Approximate values from a learned model:

With ML-r2SCAN meta-GGA, we obtain for intermetallic MnNiZn (C222<sub>1</sub>) a Drude plasma frequency calculated with r2SCAN of 4.2 eV.
Calculations on Ti<sub>4</sub>ZnGe<sub>7</sub> (titanium zinc germanide) (I-4m2) with ML-r2SCAN meta-GGA yield an ω<sub>p</sub> of 2.6 eV.
Calculations on ThICl (P2<sub>1</sub>/m) with ML-r2SCAN+rVV10 yield an ω<sub>p</sub> of 2.2 eV.
With ML-r2SCAN meta-GGA, we obtain for BaLa7 (Immm) an ω<sub>p</sub> of 2.2 eV.
Calculations on Sc<sub>4</sub>Cu<sub>2</sub>SiAs<sub>2</sub>S<sub>7</sub> (P3m1) with ML-r2SCAN+rVV10 yield an ω<sub>p</sub> of 2.1 eV.
With ML-r2SCAN meta-GGA, we obtain for YNi2Al3 (Cmcm) an ω<sub>p</sub> of 3.6 eV.
Calculations on Ba2V5In5 (Amm2) with ML-r2SCAN meta-GGA yield an ω<sub>p</sub> of 1.4 eV.
With ML-r2SCAN meta-GGA, we obtain for intermetallic RuRhPt (Imm2) an ω<sub>p</sub> of 7.1 eV.
Calculations on intermetallic Ca<sub>2</sub>ThCuRu<sub>4</sub> (R-3m) with ML-r2SCAN meta-GGA yield an ω<sub>p</sub> of 3.3 eV.
With ML-r2SCAN meta-GGA, we obtain for Au3Pt4As (R-3m) an ω<sub>p</sub> of 5.1 eV.
Calculations on Dy3V8Mo (R3m) with ML-r2SCAN meta-GGA yield an ω<sub>p</sub> of 2.1 eV.
Calculations on intermetallic TiInPdAl (F-43m) with ML-r2SCAN meta-GGA yield an ω<sub>p</sub> of 2.6 eV.